Machine-learning estimates, not calculations

We ran ML-r2SCAN+rVV10 on tetragonal In(110) grown on cubic TaN(100) and found that its ideal work of separation (W_sep) is 1.15 J m-2.
When hexagonal MnAs(10-10) grown on cubic ScRh3(111) is calculated with ML-r2SCAN+rVV10, the ideal work of separation (W_sep) is 2.78 J m-2.
We ran ML-r2SCAN+rVV10 on Be(0001) on PbF2(110) (fluorite structure) (remark: this method failed a lab check: a work of adhesion's change between two substrates) and found that its separation work is 0.42 J m-2.
When P4/mmm TiAl(101) on Fm-3m Al(110) is calculated with ML-r2SCAN+rVV10, the ideal work of separation (W_sep) is 2.68 J m-2.
We ran ML-r2SCAN+rVV10 on cubic SrMg(110) grown on cubic Pt(110) and found that its ideal work of separation (W_sep) is 3.76 J m-2.
When Fm-3m Co(111) on Fm-3m Ca(100) is calculated with ML-r2SCAN+rVV10, the ideal work of separation (W_sep) is 2.55 J m-2.
We ran ML-r2SCAN+rVV10 on R-3m Sb(0001) on P63/mmc CuS(0001) and found that its ideal work of separation (W_sep) is 0.73 J m-2.
When orthorhombic PdSi(011) grown on orthorhombic Ti2Se(010) is calculated with ML-r2SCAN+rVV10, the ideal work of separation (W_sep) is 2.94 J m-2.